{"compound": "antimony", "space_group": "R-3m", "system": "isolated Ta impurity", "method": "ML-r2SCAN+rVV10", "solution energy E_sol (elemental solute reference) [eV]": 2.27}
{"compound": "bismuth", "space_group": "R-3m", "system": "isolated Ca impurity", "method": "ML-r2SCAN+rVV10", "solution energy E_sol (elemental solute reference) [eV]": -0.98}
{"compound": "body-centered cubic titanium", "system": "isolated Pt impurity", "method": "ML-r²SCAN", "solution energy E_sol (elemental solute reference) [eV]": -2.36}
{"compound": "Ta", "space_group": "Im-3m", "system": "dilute Mo solute", "method": "ML-r²SCAN", "solution energy E_sol (elemental solute reference) [eV]": -0.34}
{"compound": "body-centered cubic zinc", "system": "isolated Mn impurity", "method": "ML-r²SCAN", "solution energy E_sol (elemental solute reference) [eV]": -0.06}
{"compound": "Nb", "space_group": "Im-3m", "system": "dilute Co solute", "method": "ML-r²SCAN", "solution energy E_sol (elemental solute reference) [eV]": 0.27}
{"compound": "tungsten", "space_group": "Im-3m", "system": "isolated Si impurity", "method": "ML-r²SCAN", "solution energy E_sol (elemental solute reference) [eV]": 0.53}
{"compound": "iridium", "space_group": "P63/mmc", "system": "isolated Cu impurity", "method": "ML-r²SCAN", "solution energy E_sol (elemental solute reference) [eV]": 0.42}